Estimates for ideal, clean interfaces

At the ML-estimated r2SCAN+rVV10 level, a tetragonal MgH2(110)/cubic PbTe(110) stack shows a work of interfacial separation of 0.61 J/m2.